Machine-learned estimates follow: all values approximate what the named method would give, and none is a calculation or measurement. Some random noise has been added.

For the 1NN complex of Cr on the Ga sublattice with a single Ca atom replacing Zn in InGaZnO4 (P2/m), the pair dissociation energy (energy needed to split the neutral pair into isolated neutral defects) at the ML-predicted HSE06 level of theory is 0.8 eV.
In the case of the 1NN complex of one Na atom in place of a host Ce atom with a single Cd atom replacing Ce in CeO2 (Fm-3m), the neutral complex binding energy from ML-predicted HSE06 is 0.14 eV.
Method: ML-predicted HSE06; property: pair binding energy (neutral charge states, negative if unbound); structure: the nearest-neighbour configuration of a single Pt interstitial and a vacant O site in Sc2O3; value: 4.1 eV.
Modelling a complex of the Zr_Ti substitutional defect and Cr at a site normally held by Ti at nearest-neighbour separation in rutile TiO2 with ML-predicted HSE06, one finds that the binding energy (cost of moving the two defects far apart, all species neutral) is 0.5 eV.
Within ML-predicted HSE06, the defect-pair binding energy for an interstitial W atom immediately neighbouring an interstitial S atom in HfO2 (P21/c) (remark: all defects neutral) comes to 3.7 eV.
The ML-predicted HSE06 value of the pairwise binding energy for a single Cu interstitial paired with one S atom in an interstitial position at nearest-neighbour distance in TiO2 (I41/amd) (remark: all defects neutral) is about 2.29 eV.
In the ML-predicted HSE06 description of AlAs containing the Sc interstitial and Ru at an interstitial site as nearest neighbours (remark: all defects neutral), the pairwise binding energy is 1.10 eV.
